Al(111) deposited on YScO₃(110)
functional: ML-r2SCAN+rVV10 with HSE06 band edges
remark: this method failed a lab check
electron barrier: 2.19 eV